Surrogate-model predictions

When a nearest-neighbor pair of Be in place of one Hf atom and Be at a Hf site in HfO2 (Pca21) is calculated with ML-estimated HSE06 (remark: shallow levels aren't counted), the -2/-4 thermodynamic level (from VBM) is 2.15 eV.